Cd2ZnTe3 (Cc, monoclinic), point defect Li_Zn, at the defect's most favorable μ limit by ML-r2SCAN+rVV10 with HSE06 band edges (remark: further charges may be stable) => formation energy ΔEf with the Fermi level at the center of the bandgap 0.1 eV
Cmcm SrSn(010) on I-42d AgAlTe2(110) by ML-r2SCAN+rVV10 with HSE06 band edges (remark: this method failed a lab check) => n-type Schottky barrier height 0.9 eV
amorphous K37.8Hf9.5Si8.3O23.9N20.4 by ML-r2SCAN+rVV10 (remark: a learned potential made the glass) => Young's modulus (Y) 42 GPa
BPd4In3 (P4/mmm, tetragonal) by ML-r2SCAN meta-GGA => B0 141 GPa
amorphous titanium-hafnium-phosphorus (80 at.% Ti, 6 at.% Hf and 14 at.% P) by ML-r2SCAN meta-GGA (remark: a learned potential made the glass; the modulus is about 15% above a fully relaxed glass's) => Young's modulus (Y) 117 GPa
I41/amd Mo2N(001) on P-6m2 GaSe(0001) by ML-r2SCAN+rVV10 (remark: this method failed a lab check) => interfacial work of separation 0.9 J/m2
amorphous Al33.2La4Ti2.4O60.5 by ML-r2SCAN with HSE06's shift (remark: a learned potential made the glass; this method failed a lab check) => predicted Tauc gap energy ET 4.6 eV
YPd3 (100)/TiAlN2 (001) [rock salt (100)] by ML-r2SCAN+rVV10 (remark: this method failed a lab check) => interfacial work of separation 3.2 J/m2
amorphous gallium-germanium-tellurium-sulfur (11 at.% Ga, 34 at.% Ge, 24 at.% Te and 31 at.% S) by ML-HSE06 hybrid DFT (remark: a learned potential made the glass) => predicted E_gap (excl. tail states) 1.8 eV
Ti8Nb3SbO26 (P1, triclinic), point defect v_Nb by ML-HSE06 hybrid DFT (remark: further charges may be stable) => (+/0) defect level above the top of the valence band 1.0 eV
Sr4MgRh3Se12 (Im-3m, cubic) by ML-r2SCAN meta-GGA => ΔHf -1.2 eV/atom
Rb2AgInBr6(11-2) slab (P21/c, monoclinic), from the bulk band edges by ML-r2SCAN+rVV10 => VBM depth below vacuum 6.2 eV
Pb4Sn2SbIO13 (C2, monoclinic), temperature: 300 by ML-r2SCAN meta-GGA => direction-averaged phonon thermal conductivity of the isotopically pure crystal at 300 K from the Boltzmann transport equation with r2SCAN 0.9 W/(m·K)
Cu5Ga6O14 (Cm, monoclinic) by ML-r2SCAN meta-GGA => shear modulus μ 60 GPa
NbZn3 (I4/mmm), (112) surface by ML-r2SCAN meta-GGA => E_vac − EF 4.3 eV
barium aluminum niobate (Fm-3m, cubic) by an ML model of an optimally tuned hybrid with spin-orbit coupling => predicted electronic band gap 5.0 eV
wolframite-type zinc molybdenum oxide, Mo_Zn + Zn_Mo antisite pair, charge: 0 by ML-r2SCAN meta-GGA => E_f (close antisite pair) 3.3 eV
CuTiRuO6(100) slab (Pc, monoclinic) by ML-RPBE => CO adsorption energy (RPBE) -0.5 eV
ordered Na0.5Li0.5TiFeO4 (Pna21, orthorhombic) by ML-r2SCAN+U => B0 129 GPa
In14Ga10Cu3 (P-6m2, hexagonal) by ML-r2SCAN meta-GGA => ΔHf 0.1 eV/atom
SrNd4Mg2HgO10(101) slab (I4/mcm, tetragonal) by ML-r2SCAN meta-GGA => γ_surf 1.1 J/m2
Sc2Al3Ge(111) slab (P-43n, cubic) by ML-r2SCAN meta-GGA => E_vac − EF 4.0 eV
ScGa3 contact to α-Ga2O3 (0001) by ML-r2SCAN meta-GGA => areal energy density of the interface -1.8 J/m2
interface of β-Ga2O3 with β-(AlxGa1−x)2O3 (x = 0.625) on a (010) β-In0.5Ga1.5O3 substrate by an ML model of a dielectric-dependent hybrid + SOC (remark: this method failed a lab check) => conduction-band edge of β-Al1.25Ga0.75O3 above that of β-Ga2O3 1.2 eV
lithium metatantalate(010) slab (P-1, triclinic), from the bulk band edges by ML-r2SCAN meta-GGA => VBM depth below vacuum 7.3 eV
amorphous La56Si24Y20 oxynitride with 37% N by ML-r2SCAN meta-GGA (remark: a learned potential made the glass) => formation energy E_f -2.7 eV/atom
Mg3Ca8(401) slab (C2/m, monoclinic) by ML-r2SCAN meta-GGA => γ_surf 0.6 J/m2
KMgPO4·6H2O (Pmn21) by ML-r2SCAN+rVV10 => effective mass of a hole (m*h) 19 mₑ
Sc in Co at 450 K by ML-r2SCAN meta-GGA => Gibbs free energy of grain boundary segregation -0.8 eV
CaNi3Ga2 (P6/mmm, hexagonal) by ML-r2SCAN meta-GGA => predicted electronic band gap 0.0 eV
Mg2NbN3 (C2/c, monoclinic), point defect C_N by ML-r2SCAN with HSE06 band edges (remark: further charges may be stable) => (0/−) defect level above the top of the valence band 0.5 eV
La5SnSe4 (I4/m, tetragonal) by ML-r2SCAN meta-GGA => B0 66 GPa